Surrogate-model predictions

{"formula": "HfO2", "sg": "Pca21", "case": "strontium on the hafnium site paired with a manganese interstitial", "xc": "estimated HSE06", "reaction energy gain for Sr_Hf(-2) + Mn_i(-2) → Sr_Hf–Mn_i(-4) [eV]": -0.19}
{"formula": "3C-SiC", "sg": "F-43m", "case": "Ge_C-Ge_Si pair", "xc": "ML-predicted HSE06", "binding energy in the neutral charge state [eV]": -0.13}
{"formula": "wurtzite AlN", "case": "complex of a carbon atom occupying an aluminum site and strontium replacing an aluminum atom", "xc": "ML-estimated HSE06", "binding energy of the complex formed via C_Al(+1) + Sr_Al(0) → C_Al–Sr_Al(+1) [eV]": 1.39}